Surrogate-model predictions

## monoclinic hafnium oxide, vanadium interstitial adjacent to a beryllium atom occupying a hafnium lattice site
surrogate HSE results
binding energy (positive if they attract) (between neutral defects): 7.03 eV